Calculated results with some random noise added

{"compound": "HfO2", "space_group": "Pca21", "system": "Sr on Hf's site next to Ta on Hf's site", "method": "approximate DFT-HSE06", "remark": "some electrons of Sr_Hf–Ta_Hf(-5) may be the host's own; Sr_Hf–Ta_Hf(-5) may not be converged; some electrons of Sr_Hf–Ta_Hf(-6) may be the host's own; Sr_Hf–Ta_Hf(-6) may not be converged", "transition level above valence band (-5/-6) [eV]": 5.86}
{"compound": "α-alumina", "space_group": "R-3c, #167", "system": "C–Ca complex (CO–CaAl)", "method": "approximate DFT-HSE06", "remark": "C_O–Ca_Al(-3) has rearranged away from the named sites", "binding energy (positive if they attract) (C_O(-2) + Ca_Al(-1) → C_O–Ca_Al(-3)) [eV]": -0.67}
{"compound": "hexagonal boron nitride", "system": "C–H complex (C_B–H_i)", "method": "approximate DFT-HSE06", "binding energy (positive if they attract) (C_B(+1) + H_i(-1) → C_B–H_i(0)) [eV]": 2.48}
{"compound": "β-gallium oxide", "space_group": "C2/m, #12", "system": "Si–vacancy complex (SiGa–VGa)", "method": "approximate DFT-HSE06", "remark": "Si_Ga–v_Ga(+2) can rearrange into a lower defect; the host may rearrange around Si_Ga–v_Ga(+2); Si_Ga–v_Ga can rearrange into a lower defect; v_Ga(+1) can rearrange into a lower defect; the host may rearrange around v_Ga(+1); v_Ga can rearrange into a lower defect", "binding energy (positive if they attract) (Si_Ga(+1) + v_Ga(+1) → Si_Ga–v_Ga(+2)) [eV]": -0.19}
{"compound": "silicon (Si)", "system": "Pt–O complex (Pt_Si–O_i)", "method": "approximate DFT-HSE06", "binding energy (positive if they attract) (Pt_Si(-1) + O_i(0) → Pt_Si–O_i(-1)) [eV]": 0.67}
{"compound": "HZO (HfZrO4)", "space_group": "Pc, #7", "system": "La–La complex (LaHf–LaZr), ordered alloy phase", "method": "approximate DFT-HSE06", "remark": "the host may rearrange around La_Hf–La_Zr(+2); the host may rearrange around La_Hf–La_Zr(+1)", "transition level above valence band (+2/+1) [eV]": 0.92}
{"compound": "zircon-type hafnium silicate", "system": "Al–Ti complex (AlSi–TiHf)", "method": "approximate DFT-HSE06", "transition level above valence band (-2/-3) [eV]": 7.3}
{"compound": "diamond-cubic Ge", "space_group": "Fd-3m", "system": "Al on Ge's site next to S on Ge's site", "method": "approximate DFT-HSE06", "binding energy (positive if they attract) (Al_Ge(-1) + S_Ge(+2) → Al_Ge–S_Ge(+1)) [eV]": 1.18}
{"compound": "wurtzite GaN", "space_group": "P63mc", "system": "Si on Ga's site next to a vacancy of N", "method": "approximate DFT-HSE06", "transition level above valence band (+2/+1) [eV]": 2.41}
{"compound": "CaF2", "space_group": "Fm-3m", "system": "O migration by the vacancy mechanism, fluorite-type, on F's site, paired with a vacancy of F, charge 0", "method": "approximate DFT-r2SCAN", "migration barrier (in all three dimensions) [eV]": 1.65}
{"compound": "indium phosphide (InP)", "system": "Se–Sn complex (SeP–SnIn)", "method": "approximate DFT-HSE06", "binding energy (positive if they attract) (Se_P(+1) + Sn_In(+1) → Se_P–Sn_In(+2)) [eV]": 0.02}
{"compound": "zinc oxide (ZnO)", "system": "Ag–Li complex (AgZn–LiZn)", "method": "approximate DFT-HSE06", "remark": "Li_Zn probably holds its hole too weakly here", "binding energy (positive if they attract) (Ag_Zn(+1) + Li_Zn(-1) → Ag_Zn–Li_Zn(0)) [eV]": 0.33}
{"compound": "bixbyite In2O3", "space_group": "Ia-3", "system": "C on O's site next to W on In's site", "method": "approximate DFT-HSE06", "remark": "the host may rearrange around C_O–W_In(+8); C_O–W_In(+8) may not be converged; C_O(+6) may not be converged; a level of C_O–W_In may be missing", "binding energy (positive if they attract) (Fermi level at the host's own trapped hole's level) [eV]": -6.46}
{"compound": "tetragonal strontium titanate", "space_group": "I4/mcm, #140", "system": "vacancy-assisted diffusion of substitutional Cl on O sites, q=+3", "method": "approximate DFT-r2SCAN", "remark": "The guest and the vacancy have formal charges of one sign, so they may repel, and be kept together only by the definition", "migration barrier (in all three dimensions) [eV]": 1.32}
{"compound": "platinum (Pt)", "system": "vacancy-assisted diffusion of substitutional Ru on Pt sites", "method": "approximate DFT-r2SCAN", "remark": "The final single points moved r2SCAN's barrier by -0.27 eV, so it depends on the k-points, or on which electronic state a run finds", "migration barrier (in all three dimensions) [eV]": 1.69}
{"compound": "zinc-blende SiGe", "space_group": "F-43m, #216", "system": "Sb–H complex (Sb_Si–H_i), ordered alloy phase", "method": "approximate DFT-HSE06", "remark": "Sb_Si–H_i(0) can rearrange into a lower defect; Sb_Si–H_i can rearrange into a lower defect", "binding energy (positive if they attract) (Sb_Si(+1) + H_i(-1) → Sb_Si–H_i(0)) [eV]": 0.9}